Ga2SiHg4Te11 in P21/c, at 300 K | ML-r2SCAN+rVV10 | percentage contribution of four-phonon processes to the scattering of heat-carrying phonons: 19.4
SrGd4Sc2In2O13 in #1, temperature: 300 K | ML-DFT (r2SCAN) | percentage contribution of four-phonon processes to the scattering of heat-carrying phonons: 8.7